Rough figures, taken from calculations and perturbed at random

| Crystal | Symmetry | System | Method | Remark | Result |
|---|---|---|---|---|---|
| ordered Hf₀.₅Zr₀.₅O₂ | Pc | Ti–Y defect pair (Ti_Hf–Y_Hf), long-range-ordered alloy | approximate hybrid DFT (HSE06) | - | pairing energy for Ti_Hf⁻ + Y_Hf⁻ ⇌ (Ti_Hf–Y_Hf)²⁻ (energy released on pairing) -0.07 eV |
| 4H-SiC | P6₃mc | Si–Si defect pair (Si_C–Si_C) | approximate hybrid DFT (HSE06) | - | pairing energy for neutral pair from neutral constituents (energy released on pairing) 0.13 eV |
| baddeleyite (ZrO₂) | - | Ca–Cl defect pair (Ca_Zr–Cl_O) | approximate hybrid DFT (HSE06) | - | pairing energy for Ca_Zr²⁻ + Cl_O⁺ ⇌ (Ca_Zr–Cl_O)⁻ (energy released on pairing) 0.83 eV |
| α-Al₂O₃ | - | Cl–Ge defect pair (Cl_O–Ge_Al) | approximate hybrid DFT (HSE06) | - | pairing energy for Cl_O⁺ + Ge_Al⁻ ⇌ (Cl_O–Ge_Al)⁰ (energy released on pairing) 1.05 eV |
| monoclinic HfO2 | P21/c | Y on Hf's site next to interstitial Cu | approximate hybrid DFT (HSE06) | - | pairing energy for Y_Hf⁻ + Cuᵢ²⁺ ⇌ (Y_Hf–Cuᵢ)⁺ (energy released on pairing) 0.93 eV |
| wurtzite GaN | - | S–vacancy defect pair (S_N–Vac_N) | approximate hybrid DFT (HSE06) | - | pairing energy for S_N⁺ + Vac_N⁰ ⇌ (S_N–Vac_N)⁺ (energy released on pairing) 1.04 eV |
| hafnon (HfSiO₄) | - | Al–vacancy defect pair (Al_Si–Vac_O) | approximate hybrid DFT (HSE06) | - | pairing energy for Al_Si⁰ + Vac_O²⁺ ⇌ (Al_Si–Vac_O)²⁺ (energy released on pairing) 1.01 eV |
| quartz-type GeO₂ | - | N–Si defect pair (N_O–Si_Ge) | approximate hybrid DFT (HSE06) | - | pairing energy for neutral pair from neutral constituents (energy released on pairing) -0.8 eV |
| alpha-quartz SiO₂ | - | C–Ga defect pair (C_O–Ga_Si) | approximate hybrid DFT (HSE06) | C_O–Ga_Si can rearrange into a lower defect | pairing energy for neutral pair from neutral constituents (energy released on pairing) 3.1 eV |
| diamond-cubic Ge | Fd-3m | Ga–Ga defect pair (Ga_Ge–Ga_Ge) | approximate hybrid DFT (HSE06) | Ga_Ge–Ga_Ge(0) may not be converged | pairing energy for Ga_Ge⁻ + Ga_Ge⁻ + 2 h⁺ ⇌ (Ga_Ge–Ga_Ge)⁰ (energy released on pairing) 0.15 eV |
| beta-Si₃N₄ | - | Al–O defect pair (Al_Si–O_N) | approximate hybrid DFT (HSE06) | - | pairing energy for Fermi energy at mid-gap (energy released on pairing) 1.19 eV |